A fitted model's guesses

When Ba3Ca3As2N2 in P63/mmc is calculated with ML-r2SCAN+rVV10, the energy of formation including the spin-orbit interaction is -1.2 eV atom⁻¹.